These notes report only estimates from a machine-learned model of what the named methods would give, not calculations or measurements. Some random noise has been added.

In this work, the interfacial work of separation (both surfaces relaxed, impurity retained by the one that binds it more strongly) for the Sb(0001)/cubic perovskite-type KMgF3(110) stack with oxygen at 0.62 monolayer coverage between the layers (remark: this method failed a lab check: a work of adhesion's change between two substrates) at the surrogate r2SCAN+rVV10 level is 0.6 J/m^2.
The surrogate r2SCAN+rVV10 value of the relaxed work of adhesion for an overlayer of TiAl(101) on Ti-terminated Mn5Si3-type Ti5Si3(10-11) with 6.6e14 atoms/cm² of sulfur at the buried interface (remark: this method has passed no lab check, and failed one on pairs that react) is about 2.1 J/m^2.
Note that the surrogate r²SCAN relaxed separation work (lower of the values for leaving the impurity on the film or on the substrate) for a film of Ru(0001) on X1 oxyorthosilicate-type La2SiO5(-101) with 9.7 carbon atoms per square nanometre at the interface (remark: not checked against measurements) is 0.8 J/m^2.
In surrogate r²SCAN, the relaxed work of separation (impurity left on the energetically preferred surface) associated with Ba(110) bonded to Y-terminated aluminium diboride-type YB2(11-21) with 3/4 ML of carbon in between (remark: not checked against measurements) is about 1.6 J/m^2.
Method: surrogate r²SCAN; property: relaxed separation energy per unit area; structure: Tl(0001) on ζ-Fe2N-type W2C(101) with boron at 12.5 atoms per nm² where the two meet (remark: not checked against measurements); value: about 0.6 J/m^2.
The surrogate r2SCAN+rVV10 value of the work of separation for Sn(100) on TaN(10-11) (ε-TaN type) with carbon at 1/2 monolayer coverage where the two meet (remark: this method has passed no lab check, and failed one on pairs that react) is about 1.5 J/m^2.
The value we adopt for the surrogate r2SCAN+rVV10 work of separation (relaxed separated slabs minus the joined interface, per unit area, with the impurity on its preferred side) of the NiAl(110)-on-WSi-terminated W5Si3-type W5Si3(110) interface carrying 4.5e14 chromium atoms per square centimetre (remark: this method has passed no lab check, and failed one on pairs that react) is 3.4 J/m^2.
The surrogate r2SCAN+rVV10 functional places the relaxed work of separation (cost per unit area of detaching the film, with the impurity on the more favourable face) for the Nb(110)/anti-CdI2-type Ta2C(0001) boundary decorated with 1.3e15 manganese atoms per square centimetre (remark: this method has passed no lab check, and failed one on pairs that react) at 5.4 J/m^2.
The relaxed film-substrate work of separation for Bi(0001) in contact with B-terminated aluminium diboride-type HfB2(0001) across an interface containing boron at 1.14 monolayer coverage (remark: this method has passed no lab check, and failed one on pairs that react), according to surrogate r2SCAN+rVV10, is 0.5 J/m^2.
System: Al(111) deposited over 5.7 atoms/nm² of manganese on Si3N4(10-10) (β-silicon nitride type) (remark: this method failed its lab check); functional: surrogate r2SCAN+rVV10; work of adhesion (energy per area to part the interface into relaxed surfaces, leaving the impurity where the energy is lower): about 3.22 J/m^2.
